Estimated by a model fitted to DFT

Crystal & Case & Theory & Pairing energy for (Li_{Hf}–Si_{Hf})[+] from Li_{Hf}[+] + Si_{Hf}[0] (positive = bound) [eV] \\
\hline
monoclinic HfO2 & Si_{Hf}–Li_{Hf} complex & surrogate DFT-HSE06 & 1.28 \\